## orthorhombic GeF2(100) with a hexagonal GaN(11-20) overlayer
ML-r2SCAN+rVV10 with HSE06 band edges results
VBO (film − the substrate): 0.07 eV

## Pm-3m CsBr(110) on P63/mmc K3Sb(0001)
ML-r2SCAN+rVV10 with HSE06 band edges results
VBO (film − the substrate): -3.75 eV

## cubic Si(111) with an orthorhombic PbO(100) overlayer, fit 2
ML-r2SCAN+rVV10 with HSE06 band edges results
VBO (film − the substrate): -1.02 eV

## orthorhombic Ag2SO4(011) with a monoclinic SrBi2O4(100) overlayer
ML-r2SCAN+rVV10 with HSE06 band edges results
VBO (film − the substrate): 0.16 eV

## β-BaB2O4(11-20) with a trigonal BaMg2As2(0001) overlayer
ML-r2SCAN+rVV10 with HSE06 band edges results
VBO (film − the substrate): 4.17 eV

## rhombohedral Sb2Te3(0001) with a hexagonal AlN(10-10) overlayer
ML-r2SCAN+rVV10 with HSE06 band edges results
VBO (film − the substrate): -1.70 eV

## P42/mnm MgH2(100) on Pm-3m BaSnO3(110)
ML-r2SCAN+rVV10 with HSE06 band edges results
VBO (film − the substrate): 0.77 eV

## tetragonal CuBSe2(101) with a fluorite CaF2(111) overlayer, fit 2
ML-r2SCAN+rVV10 with HSE06 band edges results
VBO (film − the substrate): -5.16 eV

## orthorhombic LiC(112) with a cubic CsAu(110) overlayer, fit 3
ML-r2SCAN+rVV10 with HSE06 band edges results
VBO (film − the substrate): 2.73 eV

## tetragonal AgGaS2(101) with a cubic BaSnO3(100) overlayer
ML-r2SCAN+rVV10 with HSE06 band edges results
VBO (film − the substrate): -1.64 eV

## tetragonal Si3Ge(110) [diamond structure (100)] with a tetragonal CdSnP2(101) overlayer
ML-r2SCAN+rVV10 with HSE06 band edges results
VBO (film − the substrate): -0.24 eV

## rhombohedral RbNdS2(0001) with a rhombohedral KLaO2(0001) overlayer
ML-r2SCAN+rVV10 with HSE06 band edges results
remark: 4f levels left out
VBO (film − the substrate): -0.25 eV

## rhombohedral MgCN2(01-12) with a trigonal Li2ZrF6(10-10) overlayer
ML-r2SCAN+rVV10 with HSE06 band edges results
VBO (film − the substrate): -4.97 eV

## chalcopyrite CuBS2(101) with a cubic In2O3(100) overlayer
ML-r2SCAN+rVV10 with HSE06 band edges results
VBO (film − the substrate): -1.93 eV

## monoclinic V2Se9(110) with a cubic InP(110) overlayer
ML-r2SCAN+rVV10 with HSE06 band edges results
VBO (film − the substrate): -0.05 eV

## orthorhombic GeS(100) with a rhombohedral GaF3(10-14) overlayer, fit 2
ML-r2SCAN+rVV10 with HSE06 band edges results
VBO (film − the substrate): -6.35 eV

## cubic K2O(110) with an orthorhombic MgGeN2(100) overlayer
ML-r2SCAN+rVV10 with HSE06 band edges results
VBO (film − the substrate): -0.11 eV

## P42/nmc ZrO2(001) on F-43m BeSe(111)A
ML-r2SCAN+rVV10 with HSE06 band edges results
VBO (film − the substrate): -3.43 eV

## hexagonal MoS2(0001) with a hexagonal MoSe2(0001) overlayer
ML-r2SCAN+rVV10 with HSE06 band edges results
VBO (film − the substrate): 0.30 eV

## 4H SiC(0001)A with an orthorhombic Ge2ON2(100) overlayer
ML-r2SCAN+rVV10 with HSE06 band edges results
VBO (film − the substrate): -1.05 eV

## cubic K2Pt(111) with a monoclinic SrGeO3(10-1) overlayer
ML-r2SCAN+rVV10 with HSE06 band edges results
VBO (film − the substrate): -3.87 eV

## tetragonal BaSrTi2O6(100) [perovskite (110)] with a chalcopyrite CuInTe2(103) overlayer
ML-r2SCAN+rVV10 with HSE06 band edges results
VBO (film − the substrate): 2.88 eV

## orthorhombic perovskite NaMgF3(101) with a cubic LiBr(100) overlayer
ML-r2SCAN+rVV10 with HSE06 band edges results
VBO (film − the substrate): 3.41 eV

## rhombohedral GeTe(11-20) with a tetragonal Sr4As2O(001) overlayer
ML-r2SCAN+rVV10 with HSE06 band edges results
VBO (film − the substrate): -0.44 eV